Estimates for ideal, clean interfaces

V3Sn(100)/LaPt2(100) stack / surrogate r²SCAN+rVV10 / interface separation energy: 3.2 J/m²